Approximate values from a learned model for materials that may not exist (not calculations):

Task: estimate the ML-DFT-r2SCAN result for Rh9Co7In14 in Fm-3m.
Answer: vibrational Helmholtz free energy at 600 K -175 meV/atom

Q: What does ML-DFT-r2SCAN give for CaB3O6 in P4/mmm?
A: The optical dielectric constant (imaginary part, 633 nm) is 1.